A machine-learned model estimated all of the following values to approximate the stated functional; they are not calculations or measurements. Some random noise has been added.

For Fe on the Si sublattice next to a single Cu interstitial in Si (Fd-3m), ML-HSE06 gives the defect-pair binding energy (all species neutral, positive for attraction) as 1.8 eV.
Checked the ML-r2SCAN+rVV10 relaxed work of separation (cost per unit area of detaching the film, with the impurity on the more favourable face) for the Cu(111)-on-TiSi-ended Mn5Si3-type Ti5Si3(0001) interface carrying O at a coverage of 0.56 ML (remark: this method has passed no lab check, and failed one on pairs that react) and got 1.1 J/m².
If you need the complex binding energy (sum of the two neutral formation energies minus that of the neutral pair) for Ta at an interstitial site adjacent to the Pd interstitial in Si (Fd-3m), ML-HSE06 gives 1.2 eV.
At the ML-r2SCAN+rVV10 level, the relaxed work of adhesion for Ta-ended Ta2AlC(0001) (211 MAX structure) coated with Ag(001), with 3.1 atoms/nm² of N at the boundary (remark: this method has passed no lab check, and failed one on pairs that react) is 2.4 J/m².
For the Ag(111)/Hf-ended HfB2(0001) (aluminium diboride structure) boundary decorated with 0.44 ML of Cl (remark: this method has passed no lab check, and failed one on pairs that react), the interfacial work of separation (both surfaces relaxed, impurity retained by the one that binds it more strongly) at the ML-r2SCAN+rVV10 level of theory is about 0.7 J/m².
ML-r2SCAN interfacial segregation energy for an interstitial Co atom at the plane of contact between CoSi and SiGe(001) (remark: an idealized interface): -2.39 eV.
The entry for an overlayer of Ni(001) on X2 oxyorthosilicate-type Y2SiO5(-111) with F at a coverage of 0.54 ML at the buried interface (remark: this method failed a lab check: a work of adhesion's change between two substrates) records the ML-r2SCAN+rVV10 relaxed work of adhesion as 1.7 J/m².
According to ML-HSE06, the pair binding energy (neutral charge states, negative if unbound) for Li at an interstitial site immediately neighbouring Mg at a site normally held by Ge in SiGe, ordered as zinc blende (the real alloy is random) equals 1.7 eV.
Evaluating the pair dissociation energy (energy needed to split the neutral pair into isolated neutral defects) for a defect pair in wurtzite BeO with interstitial H next to a single Si atom replacing Be with ML-HSE06 gives 0.4 eV.
Note on an extra Ru atom between lattice sites trapped by a complex of one vacancy and one Mg on adjoining lattice sites in silicon (remark: all defects neutral): interstitial trapping energy with ML-HSE06 is about 2.8 eV.
The ML-r2SCAN data give the bulk-to-interface transfer energy (dopant energy at the best interface site minus that in the semiconductor) for a single Sb atom replacing Si at the interface between K and SiGe(110) (remark: an idealized interface) as -1.20 eV.
Estimated interface segregation energy (lowest-energy interface site minus semiconductor bulk site) for one Sc atom in an interstitial position at the interface of YSi on SiGe(001) (remark: an idealized interface) (ML-r2SCAN): -2.0 eV.
The ML-HSE06 number for the pair binding energy (energy of the isolated neutral defects minus that of the neutral pair) of the Ba-on-Al substitution and S at a site normally held by O on neighbouring sites in Al2O3 (R-3c) is 0.5 eV.
Checked the ML-r2SCAN interfacial work of separation (both surfaces relaxed, impurity retained by the one that binds it more strongly) for the Os(0001)/fluorite-type CaF2(111) junction incorporating Si at 0.69 monolayer coverage (remark: not checked against measurements) and got 0.5 J/m2.
With ML-HSE06, the neutral-pair binding energy for the nearest-neighbour configuration of Sb at a site normally held by Si and Au occupying one Ge site in SiGe (F-43m) is 1.18 eV.
